Estimates from a network trained on simulations for possibly hypothetical materials (not first-principles results):

When PtAl(110) (P2<sub>1</sub>3) on top of Cu<sub>2</sub>O(111) (Pn-3m) is calculated with ML-r2SCAN+rVV10 (remark: this method failed a lab check), the work per unit area to separate the interface into two free surfaces is 2.5 J m-2. We ran ML-r2SCAN+rVV10 on Ag<sub>2</sub>MoO<sub>4</sub>(111) (Fd-3m) on top of InSe(0001) (P-6m2) (remark: this method failed a lab check) and found that its work per unit area to separate the interface into two free surfaces is 0.5 J m-2. When P63/mmc Ti3AlC2(0001) on P-4m2 AlInAs2(100) [zincblende (110)], fit 2 is calculated with ML-r2SCAN+rVV10 (remark: this method failed a lab check), the work per unit area to separate the interface into two free surfaces is 2.9 J m-2. We ran ML-r2SCAN+rVV10 on Nb<sub>3</sub>Al<sub>2</sub>C(100) (P4<sub>1</sub>32) on top of PdCoO<sub>2</sub>(01-12) (R-3m) (remark: this method failed a lab check) and found that its work per unit area to separate the interface into two free surfaces is 3.2 J m-2. We ran ML-r2SCAN+rVV10 on CdZnTe<sub>2</sub>(100) (P-4m2) [zincblende (110)] on top of SiSe<sub>2</sub>(010) (Ibam) (remark: this method failed a lab check) and found that its work per unit area to separate the interface into two free surfaces is 0.2 J m-2. We ran ML-r2SCAN+rVV10 on Ta<sub>5</sub>N<sub>6</sub>(10-10) (P6<sub>3</sub>/mcm) on top of ScAlCO(01-12) (R-3m) (remark: this method failed a lab check) and found that its work per unit area to separate the interface into two free surfaces is 2.8 J m-2. We ran ML-r2SCAN+rVV10 on HfSiO<sub>4</sub>(101) (I4<sub>1</sub>/amd) on top of TaB<sub>2</sub>(10-11) (P6/mmm) (remark: this method failed a lab check) and found that its work per unit area to separate the interface into two free surfaces is 1.3 J m-2. When GeTe(100) (Fm-3m) on top of BiFeO<sub>3</sub>(11-20) (R3c) is calculated with ML-r2SCAN+rVV10 (remark: this method failed a lab check), the work per unit area to separate the interface into two free surfaces is 0.9 J m-2. We ran ML-r2SCAN+rVV10 on LaOCl(001) (P4/nmm) on top of GeO<sub>2</sub>(100) (P4<sub>2</sub>/mnm) (remark: this method failed a lab check) and found that its work per unit area to separate the interface into two free surfaces is 0.2 J m-2. We ran ML-r2SCAN+rVV10 on Al(111) (Fm-3m) on top of KPrO<sub>2</sub>(0001) (R-3m) (remark: this method failed a lab check) and found that its work per unit area to separate the interface into two free surfaces is 0.3 J m-2. We ran ML-r2SCAN+rVV10 on P63/mmc Pt2B(0001) on Fd-3m ScNi2(111) (remark: this method failed a lab check) and found that its work per unit area to separate the interface into two free surfaces is 4.6 J m-2. We ran ML-r2SCAN+rVV10 on FeRh(111) (Pm-3m) on top of Cu(100) (Fm-3m) (remark: this method failed a lab check) and found that its work per unit area to separate the interface into two free surfaces is 3.6 J m-2. When Ti<sub>9</sub>Se<sub>2</sub>(010) (Pbam) on top of Au(110) (Fm-3m), coincidence cell 4 is calculated with ML-r2SCAN+rVV10 (remark: this method failed a lab check), the work per unit area to separate the interface into two free surfaces is 2.6 J m-2. When YSi<sub>2</sub>(10-11) (P6/mmm) on top of La<sub>2</sub>BiO<sub>2</sub>(103) (I4/mmm) is calculated with ML-r2SCAN+rVV10 (remark: this method failed a lab check), the work per unit area to separate the interface into two free surfaces is 1.1 J m-2. We ran ML-r2SCAN+rVV10 on YB<sub>12</sub>(111) (Fm-3m) on top of Ta(110) (Im-3m) (remark: this method failed a lab check) and found that its work per unit area to separate the interface into two free surfaces is 6.8 J m-2. We ran ML-r2SCAN+rVV10 on Cr<sub>2</sub>AlC(0001) (P6<sub>3</sub>/mmc) on top of ScVO<sub>4</sub>(100) (I4<sub>1</sub>/amd) (remark: this method failed a lab check) and found that its work per unit area to separate the interface into two free surfaces is 2.2 J m-2. We ran ML-r2SCAN+rVV10 on PtSn(10-10) (P6<sub>3</sub>/mmc) on top of LaCuOS(001) (P4/nmm) (remark: this method failed a lab check) and found that its work per unit area to separate the interface into two free surfaces is 1.4 J m-2. When I41md TaP(101) on Fm-3m LaSe(100) is calculated with ML-r2SCAN+rVV10 (remark: this method failed a lab check), the work per unit area to separate the interface into two free surfaces is 2.1 J m-2. We ran ML-r2SCAN+rVV10 on Fm-3m NaCl(100) on P63/m Nb3Te4(10-10) (remark: this method failed a lab check) and found that its work per unit area to separate the interface into two free surfaces is 0.4 J m-2. We ran ML-r2SCAN+rVV10 on P63/mmc InGaO3(11-20) on Cmcm CrB(111) (remark: this method failed a lab check) and found that its work per unit area to separate the interface into two free surfaces is 2.0 J m-2. We ran ML-r2SCAN+rVV10 on Pd<sub>3</sub>S(110) (Cmcm) on top of Ag(111) (Fm-3m) (remark: this method failed a lab check) and found that its work per unit area to separate the interface into two free surfaces is 2.4 J m-2. We ran ML-r2SCAN+rVV10 on Au(111) (Fm-3m) on top of LaSe(100) (Fm-3m) (remark: this method failed a lab check) and found that its work per unit area to separate the interface into two free surfaces is 1.9 J m-2. We ran ML-r2SCAN+rVV10 on Zr(0001) (P6<sub>3</sub>/mmc) on top of CrGeTe<sub>3</sub>(0001) (R-3) (remark: this method failed a lab check) and found that its work per unit area to separate the interface into two free surfaces is 2.2 J m-2. When ZnO(10-10) (P6<sub>3</sub>mc) on top of Ga<sub>2</sub>AsP(001) (P-4m2) [zincblende (100)] is calculated with ML-r2SCAN+rVV10 (remark: this method failed a lab check), the work per unit area to separate the interface into two free surfaces is 1.5 J m-2. When I4/mmm ZrAl3(101) on I-42m Cu2CdGeTe4(001) is calculated with ML-r2SCAN+rVV10 (remark: this method failed a lab check), the work per unit area to separate the interface into two free surfaces is 1.6 J m-2. When VP(10-10) (P6<sub>3</sub>/mmc) on top of SrHo<sub>2</sub>O<sub>4</sub>(101) (I4<sub>1</sub>/a) is calculated with ML-r2SCAN+rVV10 (remark: this method failed a lab check), the work per unit area to separate the interface into two free surfaces is 1.0 J m-2. We ran ML-r2SCAN+rVV10 on Nb<sub>4</sub>AlC<sub>3</sub>(0001) (P6<sub>3</sub>/mmc) on top of TaON(100) (P2<sub>1</sub>/c) (remark: this method failed a lab check) and found that its work per unit area to separate the interface into two free surfaces is 3.0 J m-2. We ran ML-r2SCAN+rVV10 on BaTiO<sub>3</sub>(11-20) (R3m) on top of GeAsSe(001) (Pnna) (remark: this method failed a lab check) and found that its work per unit area to separate the interface into two free surfaces is 0.4 J m-2. We ran ML-r2SCAN+rVV10 on Pnnm FeAs2(001) on F-43m HgSe(110) (remark: this method failed a lab check) and found that its work per unit area to separate the interface into two free surfaces is 1.4 J m-2. We ran ML-r2SCAN+rVV10 on Im-3m W(110) on P63/mmc YSF(0001) (remark: this method failed a lab check) and found that its work per unit area to separate the interface into two free surfaces is 1.0 J m-2. When Mn<sub>2</sub>Au(001) (I4/mmm) on top of CaS(100) (Fm-3m) is calculated with ML-r2SCAN+rVV10 (remark: this method failed a lab check), the work per unit area to separate the interface into two free surfaces is 1.0 J m-2. We ran ML-r2SCAN+rVV10 on Mo<sub>3</sub>Ga(110) (Pm-3n) on top of HgI<sub>2</sub>(001) (P4<sub>2</sub>/nmc) (remark: this method failed a lab check) and found that its work per unit area to separate the interface into two free surfaces is 2.2 J m-2.